Surrogate-model predictions

At the estimated r²SCAN+rVV10 level, the tetragonal Ta₂Se(001)/cubic Ir(110) interface shows a work of separation W_sep of 1.73 J m-2.

According to estimated r²SCAN+rVV10, Fm-3m Ca(100) on Pm-3m YbHg(100) has a work of separation W_sep of 1.69 J m-2.

According to estimated r²SCAN+rVV10, the tetragonal PrOBr(001)/rock-salt KH(110) interface has a work of separation W_sep of 0.17 J m-2.

At the estimated r²SCAN+rVV10 level, the hexagonal NbSe₂(0001)/α-Ti₂Se(110) interface shows a work of separation W_sep of 2.54 J m-2.

At the estimated r²SCAN+rVV10 level, the cubic ScSb(100)/defect chalcopyrite ZnIn₂Te₄(100) interface (remark: this method failed a lab check: work of separation) shows a work of separation W_sep of 0.31 J m-2.

At the estimated r²SCAN+rVV10 level, the hexagonal La(0001)/hexagonal V₂AlC(0001) interface shows a work of separation W_sep of 3.05 J m-2.

At the estimated r²SCAN+rVV10 level, Ca(001) on Ta-ended Ta2N(10−11) (ε-Fe2N structure) (remark: this method has passed no lab check, and failed one on pairs that react) shows a work of separation W_sep of 2.51 J m-2.

According to estimated r²SCAN+rVV10, the tetragonal TiH₂(101)/triclinic Nb₂Se₉(010) interface (remark: this method failed a lab check: work of separation) has a work of separation W_sep of 1.03 J m-2.

According to estimated r²SCAN+rVV10, the cubic PmPo(100)/tetragonal Zr₂Ni(110) interface has a work of separation W_sep of 2.12 J m-2.

At the estimated r²SCAN+rVV10 level, the 4H SiC(101̄0)/rhombohedral CaSnF₆(011̄2) interface shows a work of separation W_sep of 2.66 J m-2.

According to estimated r²SCAN+rVV10, the CsCl-type NdHg(100)/tetragonal CdZnTe₂(001) [zincblende (100)] interface (remark: this method failed a lab check: work of separation) has a work of separation W_sep of 1.65 J m-2.

At the estimated r²SCAN+rVV10 level, Fm-3m VH2(110) on P21/c XeF4(10-2) (remark: this method failed a lab check: work of separation) shows a work of separation W_sep of 4.38 J m-2.

At the estimated r²SCAN+rVV10 level, the L12 ThRh₃(100)/cubic Rb₂Te(110) interface (remark: this method failed a lab check: work of separation) shows a work of separation W_sep of 1.16 J m-2.

According to estimated r²SCAN+rVV10, Fm-3m TiC(100) on I41/amd Mo2N(101) has a work of separation W_sep of 3.76 J m-2.

According to estimated r²SCAN+rVV10, the cubic NbC(100)/trirutile ZnSb₂O₆(100) interface (remark: this method failed a lab check: work of separation) has a work of separation W_sep of 1.96 J m-2.

At the estimated r²SCAN+rVV10 level, Zn(0001) in contact with rutile-structured GeO₂(100) (remark: this method failed a lab check: a work of adhesion's change between two substrates) shows a work of separation W_sep of 0.41 J m-2.